Learned estimates of DFT results (not simulated directly)

We ran ML-DD-RSH-CAM on Li on Ca's site in BaCa3F8 (Pm-3m) (remark: further charges may be stable) and found that its transition level above valence band (0/-1) is 3.52 eV.